Properties predicted by machine learning for real and hypothetical materials (not simulated directly):

We ran ML-r2SCAN with HSE06 band edges on the F_{O} defect in TiZr₃O₈ (space group I-42m, tetragonal) (remark: further charges may be stable) and found that its transition level above valence band (+1/0) is 4.19 eV.
We ran ML-DD-RSH-CAM on the Cl_{S} defect in C₁₆H₁₄O₄S (space group P-1, triclinic) (remark: further charges may be stable) and found that its transition level above valence band (+1/0) is 1.88 eV.
We ran ML-r2SCAN with HSE06 band edges on the Cl_{O} defect in RbZn₂HP₂O₈ (space group P-1, triclinic) (remark: further charges may be stable) and found that its transition level above valence band (+1/0) is 3.80 eV.
We ran ML-hybrid DFT (HSE06) on interstitial H in CdZrN2 (space group I41/amd) (remark: further charges may be stable) and found that its transition level above valence band (+1/0) is 1.59 eV.
We ran ML-DD-RSH-CAM on As vacancy in CdGaB3As4Se (space group R3m) (remark: further charges may be stable) and found that its transition level above valence band (+1/0) is 0.51 eV.
When O vacancy in NaPrO2 (space group P21/c) is calculated with ML-DD-RSH-CAM (remark: further charges may be stable; 4f levels left out), the transition level above valence band (+1/0) is 4.76 eV.
When the N_{O} defect in VScO₄ (space group I4₁/amd, tetragonal) is calculated with ML-r2SCAN with HSE06 band edges (remark: further charges may be stable), the transition level above valence band (+1/0) is 1.73 eV.
We ran ML-DD-RSH-CAM on the As_{Si} defect in CdSiP₂ (space group I-42d, tetragonal) (remark: further charges may be stable) and found that its transition level above valence band (+1/0) is 1.58 eV.
We ran ML-DFT (r2SCAN) on interstitial O in PbO2 (space group P3221) (remark: further charges may be stable) and found that its transition level above valence band (+1/0) is 1.32 eV.
We ran ML-DD-RSH-CAM on the Va_{O} defect in C₆H₇NO₂V (space group Pc, monoclinic) (remark: further charges may be stable) and found that its transition level above valence band (+1/0) is 2.69 eV.
We ran ML-hybrid DFT (HSE06) on the Tm_{Ba} defect in ZrBaN₂ (space group P4/nmm, tetragonal) (remark: further charges may be stable; 4f levels left out) and found that its transition level above valence band (+1/0) is 2.13 eV.
When the Dy_{Be} defect in SnBeO₃ (space group Pm-3m, cubic) is calculated with ML-hybrid DFT (HSE06) (remark: further charges may be stable; 4f levels left out), the transition level above valence band (+1/0) is 3.14 eV.
When the S_{Ca} defect in orthorhombic antiperovskite Ca₃SiO (space group Pnma, orthorhombic) is calculated with ML-r2SCAN with HSE06 band edges (remark: further charges may be stable), the transition level above valence band (+1/0) is 0.05 eV.
When interstitial Ag in AgGaTe2 (space group I-42d) is calculated with ML-DD-RSH-CAM (remark: further charges may be stable), the transition level above valence band (+1/0) is 1.48 eV.
When the C_{As} defect in Co₅Ta₄As₅ (space group I-4, tetragonal) is calculated with ML-hybrid DFT (HSE06) (remark: further charges may be stable), the transition level above valence band (+1/0) is 0.71 eV.
We ran ML-r2SCAN with HSE06 band edges on F vacancy in ScOF (space group R-3m) (remark: further charges may be stable) and found that its transition level above valence band (+1/0) is 5.15 eV.
When the Sb_{O} defect in C₁₀H₆AgNO₂ (space group C2/c, monoclinic) is calculated with ML-hybrid DFT (HSE06) (remark: further charges may be stable), the transition level above valence band (+1/0) is 0.59 eV.
When the Se_{B} defect in AgBSe₂ (space group I-42d, tetragonal) is calculated with ML-hybrid DFT (HSE06) (remark: further charges may be stable), the transition level above valence band (+1/0) is 0.51 eV.
When the F_{O} defect in BaGeO₃ (space group Pnma, orthorhombic) is calculated with ML-hybrid DFT (HSE06) (remark: further charges may be stable), the transition level above valence band (+1/0) is 3.70 eV.
We ran ML-hybrid DFT (HSE06) on the Rh_{O} defect in RhBa₃O₆ (space group C2/m, monoclinic) (remark: further charges may be stable) and found that its transition level above valence band (+1/0) is 1.27 eV.
We ran ML-hybrid DFT (HSE06) on the La_{Ba} defect in Bi₂MgBa₂ (space group Cmc2₁, orthorhombic) (remark: further charges may be stable) and found that its transition level above valence band (+1/0) is 0.97 eV.
When the Hᵢ defect in AgSr₂O₂F (space group R-3m, rhombohedral) is calculated with ML-r2SCAN with HSE06 band edges (remark: further charges may be stable), the transition level above valence band (+1/0) is 2.62 eV.
When the N_{Sn} defect in SnCdCu₂TeSe₃ (space group Cm, monoclinic) is calculated with ML-r2SCAN+rVV10 with HSE06 band edges (remark: further charges may be stable), the transition level above valence band (+1/0) is 0.34 eV.
We ran ML-hybrid DFT (HSE06) on the Sn_{As} defect in AlSiAs (space group R3m, rhombohedral) (remark: further charges may be stable) and found that its transition level above valence band (+1/0) is 0.09 eV.